MgO6WZr (space group P-31c) by ML-r²SCAN → hole–LO-phonon Fröhlich coupling αh 5
GeMg6O8 (space group Fm-3m) by ML-r²SCAN → hole–LO-phonon Fröhlich coupling αh 6
Na2Sn(OH)6 (space group P21/c) by ML-r²SCAN → hole–LO-phonon Fröhlich coupling αh 10
Rb3Se2S (space group P41212) by ML-r2SCAN+rVV10 and r2SCAN → hole–LO-phonon Fröhlich coupling αh 6
AgO8VW2 (space group C2/c) by ML-r²SCAN → hole–LO-phonon Fröhlich coupling αh 4
As2Mg2Sr (space group P-3m1) by ML-r2SCAN+rVV10 and r2SCAN → hole–LO-phonon Fröhlich coupling αh 0.9
Sn3Te4Se2O18F6 (space group P21/c) by ML-r2SCAN+rVV10 and r2SCAN → hole–LO-phonon Fröhlich coupling αh 7
F7LaSn (space group P21) by ML-r²SCAN → hole–LO-phonon Fröhlich coupling αh 23